Machine-learning estimates for real and hypothetical materials.

compound; space group; functional; vacuum work function [eV]
Pt2Ag6Au(20-3); No. 12; ML-r2SCAN meta-GGA; 4.71